Machine-learning estimates, not calculations

With estimated HSE06, we obtain for Mo_i with charge +2 in SiC (4H) a rate-limiting migration barrier of 3.19 eV.